Surrogate-model predictions

{"compound": "monoclinic hafnium oxide", "space_group": "P2₁/c", "system": "complex formed by a vanadium interstitial defect and a P-on-Hf substitution", "method": "surrogate HSE06", "pairing energy for P_Hf⁻ + vanadiumᵢ⁺ -> (P_Hf–vanadiumᵢ)⁰ (energy released on pairing) [eV]": 2.12}
{"compound": "monoclinic ZrO2", "system": "nearest-neighbour configuration of Sr substituting for Zr and one Fe atom in place of a host Zr atom", "method": "ML-estimated HSE06", "binding energy (attraction positive) for Fe_Zr(+1) + Sr_Zr(0) → Fe_Zr–Sr_Zr(+1) [eV]": 0.65}
{"compound": "SiC", "space_group": "F-43m", "system": "Sc(i) in charge state +3, 3C", "method": "ML-HSE06", "hopping barrier for long-range diffusion [eV]": 2.97}
{"compound": "wurtzite ZnO", "system": "Ag_Zn substitution paired with C in place of one Zn atom", "method": "estimated HSE06", "binding energy with the Fermi level at the conduction band's bottom [eV]": 1.01}
{"compound": "wurtzite AlN", "space_group": "P63mc", "system": "Ta at a site normally held by Al paired with substitutional Sn on the Al site at nearest-neighbour distance", "method": "estimated HSE06", "binding energy (positive if they attract) (Fermi level at the valence band's top) [eV]": -1.05}
{"compound": "bixbyite In2O3", "system": "nearest-neighbor pair of a W atom occupying an In site and a Br atom occupying an O site", "method": "ML-predicted HSE06", "remark": "shallow levels aren't counted", "transition level above valence band (+3/+2) [eV]": 2.3}
{"compound": "anatase TiO2", "system": "F_i defect paired with the Ta-on-Ti substitution at nearest-neighbour distance", "method": "ML-predicted HSE06", "remark": "shallow levels aren't counted", "position of the +2/+1 level above the VBM [eV]": 0.7}
{"compound": "α-Al2O3", "system": "nearest-neighbour configuration of a single B atom replacing Al and interstitial H", "method": "ML-estimated HSE06", "remark": "shallow levels aren't counted", "ε(+2/+1) measured down from the conduction band edge [eV]": 7.92}
{"compound": "zircon (ZrSiO4)", "system": "complex of Cu in place of one Zr atom and Lu in place of one Zr atom", "method": "ML-estimated HSE06", "remark": "shallow levels aren't counted", "-3/-4 transition level relative to the CBM (downward) [eV]": 2.64}
{"compound": "HfZrO4", "space_group": "Pc", "system": "nearest-neighbor pair of interstitial carbon and indium in place of one hafnium atom, an ordered alloy", "method": "surrogate HSE06", "remark": "shallow levels aren't counted", "CBM-referenced depth of ε(-3/-4) [eV]": 0.09}
{"compound": "Y3Al5O12", "space_group": "Ia-3d, No. 230", "system": "migration of the vanadium interstitial, garnet, 3+ charge state", "method": "estimated r2SCAN", "migration barrier [eV]": 1.14}
{"compound": "CuAu-I ordered InGaAs2", "space_group": "P-4m2", "system": "complex of rhenium substituting for indium and a missing gallium atom, an ordered alloy", "method": "surrogate HSE06", "remark": "shallow levels aren't counted", "E(0/-1) − E_VBM [eV]": 0.13}
{"compound": "BN", "space_group": "F-43m", "system": "Ca_B-Mg_B complex", "method": "ML-estimated HSE06", "remark": "shallow levels aren't counted", "ε(+2/+1) referenced to the valence band edge [eV]": 0.02}
{"compound": "La2O3", "space_group": "P-3m1", "system": "interstitial Si diffusion, hexagonal, charge -2", "method": "ML-predicted HSE06", "hopping barrier for long-range diffusion [eV]": 1.27}
{"compound": "rhombohedral perovskite LaAlO3", "system": "sodium atom occupying an aluminum site paired with an oxygen vacancy", "method": "ML-predicted HSE06", "energy gain upon Na_Al(-2) + v_O(0) → Na_Al–v_O(-2) [eV]": 0.37}
{"compound": "rutile SnO2", "system": "N on O's site next to interstitial H", "method": "ML-estimated HSE06", "E_B (neutral) [eV]": 1.92}